Surrogate-model predictions

At the ML-r2SCAN+rVV10 level, C40 TaGe2(0001) on top of fcc Pt(111) shows a work of separation of 4.49 J m⁻². According to ML-r2SCAN+rVV10, Cmcm TaB(010) on R-3m CaCN2(11-20) (remark: this method failed a lab check: work of separation) has a work of separation of 1.77 J m⁻². At the ML-r2SCAN+rVV10 level, orthorhombic CaCl2(010) on top of rhombohedral Ba3Nb2O8(01-12) shows a work of separation of 0.98 J m⁻². At the ML-r2SCAN+rVV10 level, rhombohedral RbLuO2(10-14) on top of rhombohedral TlErS2(0001) shows a work of separation of 0.41 J m⁻². At the ML-r2SCAN+rVV10 level, hexagonal Cr2AlC(10-10) on top of trigonal Ni2In3(01-11) shows a work of separation of 1.96 J m⁻². At the ML-r2SCAN+rVV10 level, cubic V3Sb(110) on top of monoclinic ZrS3(001) (remark: this method failed a lab check: work of separation) shows a work of separation of 4.31 J m⁻². According to ML-r2SCAN+rVV10, Fd-3m Mg2GeO4(110) on Pm-3m RbGeI3(110) has a work of separation of 0.89 J m⁻². According to ML-r2SCAN+rVV10, a film of Ni(001) on Sr-terminated SrMoO3(001) (cubic perovskite structure) (remark: this method has passed no lab check, and failed one on pairs that react) has a work of separation of 1.47 J m⁻². At the ML-r2SCAN+rVV10 level, Fm-3m ZrO2(110) on Pnma NaMgF3(010) shows a work of separation of 1.26 J m⁻². According to ML-r2SCAN+rVV10, a film of Cr(110) on AlF3(10−10) (rhombohedral trifluoride structure) (remark: this method failed a lab check: a work of adhesion's change between two substrates) has a work of separation of 0.92 J m⁻². According to ML-r2SCAN+rVV10, Fm-3m Al(110) on P-4m2 AlGaAs2(112) [zincblende (110)] (remark: this method failed a lab check: work of separation) has a work of separation of 1.1 J m⁻². At the ML-r2SCAN+rVV10 level, CaCu5-type ThIr5(0001) on top of L12 NbRh3(111) shows a work of separation of 5.39 J m⁻². At the ML-r2SCAN+rVV10 level, fcc Pt(110) on top of rock-salt KH(100) (remark: this method failed a lab check: work of separation) shows a work of separation of 2.27 J m⁻². According to ML-r2SCAN+rVV10, orthorhombic IrSi(101) on top of orthorhombic YSi(001) has a work of separation of 2.55 J m⁻². According to ML-r2SCAN+rVV10, cubic NbC(100) on top of fcc Ag(110) has a work of separation of 1.57 J m⁻². At the ML-r2SCAN+rVV10 level, fcc Au(100) on top of cubic LaH2(110) shows a work of separation of 1.98 J m⁻². According to ML-r2SCAN+rVV10, Pm-3m TbHg(100) on P63mc MgTe(10-10) (remark: this method failed a lab check: work of separation) has a work of separation of 1.27 J m⁻². At the ML-r2SCAN+rVV10 level, trigonal Ni2In3(0001) on top of cubic TiC(100) shows a work of separation of 1.45 J m⁻². According to ML-r2SCAN+rVV10, Heusler Co2FeSi(110) on top of hexagonal Ta2AlC(0001) has a work of separation of 5.05 J m⁻². According to ML-r2SCAN+rVV10, Fm-3m Co2FeAl(110) on P6/mmm NbAu2(11-20) has a work of separation of 4.23 J m⁻². According to ML-r2SCAN+rVV10, Fm-3m MgO(100) on Im-3 IrAs3(100) has a work of separation of 0.37 J m⁻². According to ML-r2SCAN+rVV10, fcc Al(111) on top of rhombohedral MgB9N(0001) (remark: this method failed a lab check: work of separation) has a work of separation of 2.45 J m⁻². At the ML-r2SCAN+rVV10 level, Fd-3m LuRh2(111) on Pmmn Cu3Al(100) shows a work of separation of 3.92 J m⁻². At the ML-r2SCAN+rVV10 level, zinc-blende BeTe(111)B on top of orthorhombic Bi2O2S(021) shows a work of separation of 0.68 J m⁻².